Task: estimate the ML-r²SCAN+rVV10 with HSE06 band edges result for MgSc2S4(110) grown on PbS(110).
Answer: CBO (MgSc2S4 relative to PbS) 0.6 eV

Task: estimate the ML-DFT-r2SCAN result for Zr4Co3Al16 (P4/mmm).
Answer: imaginary part of the interband dielectric function at 1.25 eV 30

Q: What does ML-r²SCAN with spin–orbit coupling give for SOF2 (Pnna)?
A: The r2SCAN-calculated gap including spin-orbit effects is 5.0 eV.

Task: estimate the ML-DFT-r2SCAN result for ordered ZnGa1.5Al0.5 (P-4m2).
Answer: volume per atom 17 Å³/atom

Task: estimate the ML-r²SCAN+rVV10 shifted to the HSE06 gap result for Ca12Te3Se8S (P-1).
Answer: V-number 13

Q: What does ML-DFT-r2SCAN give for TmCu(SO4)(OH)3 (Pnma)?
A: The gap to the next-higher conduction band in the same spin channel is 0.0 eV.

Q: What does ML-r²SCAN+rVV10 give for La6CuW2O13F5 (P-1)?
A: The ρ is 6.9 g/cm³.

Task: estimate the ML-DFT-r2SCAN result for Cr4GaSb3 (P6_3/mmc).
Answer: imaginary part of the interband dielectric function at 0.5 eV 37